A fitted model's guesses for known or invented materials (not first-principles results).

Y2ZrZn3 (space group No. 164) by ML-r²SCAN -> bulk modulus K 78 GPa
Zr4ZnGa3 (space group Imm2) by ML-r²SCAN -> bulk modulus K 119 GPa
La3PtGa3 (space group No. 12) by ML-r²SCAN -> bulk modulus K 62 GPa
Co3In(NbO4)4 (space group No. 6) by ML-r2SCAN+U -> bulk modulus K 141 GPa
Y3ZrSb4 (space group No. 65) by ML-r2SCAN+rVV10 -> bulk modulus K 73 GPa
K3In6Ir8Pd4 (space group No. 88) by ML-r²SCAN -> bulk modulus K 76 GPa
Ti8PtAg3 (space group No. 123) by ML-r²SCAN -> bulk modulus K 133 GPa
Ca3Cd2HgSe6 (space group No. 58) by ML-r²SCAN -> bulk modulus K 51 GPa
K6SbAsS8O6 (space group No. 62) by ML-r²SCAN -> bulk modulus K 17 GPa
CdZnGeSb2Te (space group P3m1) by ML-r2SCAN+rVV10 -> bulk modulus K 49 GPa
CrSbO (space group P213) by ML-r²SCAN -> bulk modulus K 109 GPa
Sc3NbMn8 (space group No. 160) by ML-r²SCAN -> bulk modulus K 68 GPa
Sc3Co27Cu38Ge8 (space group No. 187) by ML-r²SCAN -> bulk modulus K 161 GPa
TlNiF3 (space group No. 221) by ML-r²SCAN -> bulk modulus K 92 GPa
AgAu2PS4 (space group No. 23) by ML-r2SCAN+rVV10 -> bulk modulus K 31 GPa
Na2Hg5Pd6Rh5 (space group No. 39) by ML-r²SCAN -> bulk modulus K 119 GPa
Ag8Zn3Ti4VF28 (space group No. 2) by ML-r²SCAN -> bulk modulus K 57 GPa
NaSb3O4Cl2 (space group Amm2) by ML-r²SCAN -> bulk modulus K 48 GPa
Mg4BMoPO11 (space group P3121) by ML-r²SCAN -> bulk modulus K 115 GPa
Cr3Al2B2 (space group No. 65) by ML-GGA-PBEsol -> bulk modulus K 216 GPa
Al3In4Te9 (space group No. 189) by ML-r²SCAN -> bulk modulus K 17 GPa
Zn2Ga4Cu3Si5Rh4 (space group No. 139) by ML-r²SCAN -> bulk modulus K 146 GPa
Pt4Ge (space group No. 115) by ML-r²SCAN -> bulk modulus K 228 GPa
Ni4Si3 (space group No. 220) by ML-r²SCAN -> bulk modulus K 196 GPa
Ba3Zn4Hg2Sn4 (space group No. 139) by ML-r²SCAN -> bulk modulus K 44 GPa
La3Pt2Si4 (space group No. 81) by ML-r²SCAN -> bulk modulus K 101 GPa
In4Sn5 (space group C2/m) by ML-r²SCAN -> bulk modulus K 45 GPa
C4H12GaN (space group No. 14) by ML-r2SCAN+rVV10 -> bulk modulus K 9 GPa
Ba14Sc2Ge7N8 (space group No. 62) by ML-r²SCAN -> bulk modulus K 41 GPa
In3Ge2Te12P5Se8 (space group No. 112) by ML-r2SCAN+rVV10 -> bulk modulus K 17 GPa
FeAuIn (space group No. 194) by ML-r²SCAN -> bulk modulus K 115 GPa
CaMnIrC2 (space group No. 8) by ML-r²SCAN -> bulk modulus K 115 GPa